About these data: all values are estimated by a machine-learned model of the named method and are neither calculated nor measured. Some random noise has been added.

Result for the YTe/Si (111) heterointerface hosting Al on a host lattice site (remark: an idealized interface), surrogate DFT (r2SCAN) level, segregation energy (final minus initial energy as the dopant leaves the semiconductor interior for the best interface site): about -1.52 eV.
Entry for As at a site normally held by Si at the junction of YRh and Si (001) (remark: an idealized interface): surrogate DFT (r2SCAN) bulk-to-interface transfer energy (dopant energy at the best interface site minus that in the semiconductor) = about -0.4 eV.
Modelling a single Se atom replacing Si at the Ru/Si (111) interface (remark: an idealized interface) with surrogate DFT (r2SCAN), one finds that the bulk-to-interface segregation energy is -2.1 eV.
Entry for Zn on the Si sublattice sitting between the La (fcc) film and the SiGe (110) surface (remark: an idealized interface): surrogate DFT (r2SCAN) dopant segregation energy = about -1.0 eV.
